Properties predicted by machine learning for possibly hypothetical materials (not first-principles results).

| Crystal | Space group | System | Theory | Remark | Result |
|---|---|---|---|---|---|
| orthorhombic AlIn2Pt3Zr3 | Amm2 | - | ML-r²SCAN | - | predicted band gap 0.0 eV |
| Ca5Bi2O2 | P21 | - | ML-DD-RSH-CAM with spin-orbit coupling | - | predicted band gap 1.5 eV |
| melt-quenched amorphous Ba–Si–As–Se (43 at.% Ba, 7 at.% Si, 26 at.% As and 24 at.% Se) | - | - | ML-r²SCAN+rVV10 | a learned potential made the glass | formation energy -1.4 eV/atom |
| orthorhombic BaI2·H2O | Pnma | - | ML-r²SCAN | without LO-TO splitting | top optical phonon 3546 cm-1 |
| ZrN(100)/AcH2(111) junction | - | - | ML-r²SCAN+rVV10 | this method failed a lab check | work of separation 1.3 J/m² |
| amorphous Hf34Sn4Te62 | - | - | ML-r²SCAN+rVV10 | a learned potential made the glass | Young's modulus 38 GPa |
| rhombohedral Nb3O6Ti | R-3 | nitrogen incorporated on the oxygen sublattice | ML-r²SCAN with HSE06 band edges | further charges may be stable | transition level above valence band (+1/0) 0.1 eV |
| Al | Fm-3m | dilute Mo solute | ML-r²SCAN | - | heat of solution from its element -0.9 eV |